Task: estimate the ML-DFT-r2SCAN result for V8Ge in I4/mmm (remark: without LO-TO splitting).
Answer: highest zone-center phonon 320 cm-1

Q: What does ML-HSEsol give for Ag4SrPtS4 in C2/m (remark: without LO-TO splitting)?
A: The highest zone-center phonon is 377 cm-1.

Task: estimate the ML-r2SCAN+rVV10 result for GaSi2Sb2Te2S in Pnna (remark: without LO-TO splitting).
Answer: highest zone-center phonon 493 cm-1

Task: estimate the ML-DFT-r2SCAN result for SnPTe3 in R-3 (remark: without LO-TO splitting).
Answer: highest zone-center phonon 396 cm-1